IIRC the ML-estimated formation enthalpy of K<sub>4</sub>NpO<sub>5</sub> (I4/m) is around -2.39 eV/atom. We study thorium digermanide (ThGe<sub>2</sub>) [P4/nmm], whose ML-estimated formation enthalpy is -0.51 eV/atom.